Predictions of a model fitted to DFT for known or invented materials.

crystal, space group, theory, formation enthalpy [eV/atom]
YMg4Pd, "Pmma, #51", ML-r2SCAN+rVV10, -0.33
Ba3LaTi2O9, "P-3m1, #164", ML-r2SCAN, -3.24
Zn12Sb3AsN4, "P4_2/ncm, #138", ML-r2SCAN, -0.07
Ag5Sn2Al, "I-43m, #217", ML-r2SCAN, 0.09